Neural-network predictions for known or invented materials (not simulated directly)

According to ML-r²SCAN+rVV10, melt-quenched amorphous Mg₃₄B₄₄H₂₂ (at.%, 1.820 g/cm3) (remark: a learned potential made the glass) has a tensile modulus of 83 GPa.

At the ML-r²SCAN+rVV10 level, amorphous Si27Se51Te22 (remark: a learned potential made the glass) shows a tensile modulus of 12.7 GPa.

According to ML-r²SCAN+rVV10, melt-quenched amorphous ZrO₂–BaO–Nb₂O₅–TiO₂ (48.4 mol% ZrO₂, 29.7 mol% BaO, 9.9 mol% Nb₂O₅, 12.1 mol% TiO₂) (remark: a learned potential made the glass) has a tensile modulus of 81 GPa.

According to ML-r2SCAN, amorphous Ti61Ni18Al21 (remark: a learned potential made the glass; the modulus is about 15% above a fully relaxed glass's) has a tensile modulus of 112 GPa.

According to ML-r²SCAN+rVV10, amorphous Si50Al50 oxide (remark: a learned potential made the glass) has a tensile modulus of 92 GPa.

According to ML-r²SCAN+rVV10, melt-quenched amorphous Mo₉Si₂₅N₃₇H₂₉ (at.%, 2.419 g/cm3) (remark: a learned potential made the glass) has a tensile modulus of 141 GPa.

According to ML-r²SCAN+rVV10, amorphous Al87Na13 oxide (remark: a learned potential made the glass) has a tensile modulus of 133 GPa.

According to ML-r²SCAN+rVV10, melt-quenched amorphous Hf₀.₆₈Sc₀.₂₇In₀.₀₅O₁.₂₉N₀.₃₆ (remark: a learned potential made the glass) has a tensile modulus of 151 GPa.

According to ML-r²SCAN+rVV10, melt-quenched amorphous In₂O₃–SiO₂–ZnO (51.5 mol% In₂O₃, 39.4 mol% SiO₂, 9.1 mol% ZnO) (remark: a learned potential made the glass) has a tensile modulus of 95 GPa.

At the ML-r²SCAN+rVV10 level, amorphous Na37Te63 (remark: a learned potential made the glass) shows a tensile modulus of 22.3 GPa.

At the ML-r²SCAN+rVV10 level, melt-quenched amorphous La₀.₉Hf₀.₁O₀.₇₄N₀.₅₄ (remark: a learned potential made the glass) shows a tensile modulus of 71 GPa.

At the ML-r²SCAN+rVV10 level, melt-quenched amorphous Y₂O₃–Ta₂O₅ (60 mol% Y₂O₃, 40 mol% Ta₂O₅) (remark: a learned potential made the glass) shows a tensile modulus of 110 GPa.

At the ML-r²SCAN+rVV10 level, melt-quenched amorphous In₂₂As₃₃Se₄₅ (at.%) (remark: a learned potential made the glass) shows a tensile modulus of 27.8 GPa.

According to ML-r²SCAN+rVV10, melt-quenched amorphous Y₅₁As₃₆Sb₁₃ (at.%) (remark: a learned potential made the glass) has a tensile modulus of 66 GPa.

According to ML-r²SCAN+rVV10, amorphous Ga53Si29Zn18 oxide (remark: a learned potential made the glass) has a tensile modulus of 87 GPa.

At the ML-r²SCAN+rVV10 level, melt-quenched amorphous SiO₂–P₂O₅–GeO₂ (81.6 mol% SiO₂, 11.7 mol% P₂O₅, 6.7 mol% GeO₂) (remark: a learned potential made the glass) shows a tensile modulus of 61 GPa.

At the ML-r²SCAN+rVV10 level, melt-quenched amorphous Si₁₅C₄₁O₂₀H₂₄ (at.%, 2.367 g/cm3) (remark: a learned potential made the glass) shows a tensile modulus of 141 GPa.

According to ML-r²SCAN+rVV10, melt-quenched amorphous B₂O₃–CaO–HfO₂ (58.7 mol% B₂O₃, 22.2 mol% CaO, 19 mol% HfO₂) (remark: a learned potential made the glass) has a tensile modulus of 60 GPa.

According to ML-r²SCAN+rVV10, melt-quenched amorphous WO₃–GeO₂–Y₂O₃ (79.6 mol% WO₃, 15.7 mol% GeO₂, 4.7 mol% Y₂O₃) (remark: a learned potential made the glass) has a tensile modulus of 39.0 GPa.

According to ML-r²SCAN+rVV10, melt-quenched amorphous Si₄₈Te₂₄S₂₈ (at.%) (remark: a learned potential made the glass) has a tensile modulus of 28.1 GPa.

According to ML-r²SCAN+rVV10, melt-quenched amorphous Ge₃₀Si₃₂S₃₈ (at.%) (remark: a learned potential made the glass) has a tensile modulus of 48.6 GPa.

According to ML-r²SCAN+rVV10, a-W₆₃Sr₃₇ (at.%, 2.507 g/cm3) (remark: a learned potential made the glass) has a tensile modulus of 58 GPa.

At the ML-r²SCAN+rVV10 level, melt-quenched amorphous HfO₂–ZrO₂–TiO₂ (55 mol% HfO₂, 37 mol% ZrO₂, 8 mol% TiO₂) (remark: a learned potential made the glass) shows a tensile modulus of 143 GPa.

At the ML-r²SCAN+rVV10 level, melt-quenched amorphous Sb₉Te₄₉Se₄₂ (at.%) (remark: a learned potential made the glass) shows a tensile modulus of 17.7 GPa.